Rough figures, taken from calculations and perturbed at random

Q: What does approximate r2SCAN meta-GGA give for Mn diffusing interstitially in 4H-SiC (2+ charge state, unpaired electrons: 5)?
A: The Em in the (0 0 1) plane is 2.81 eV.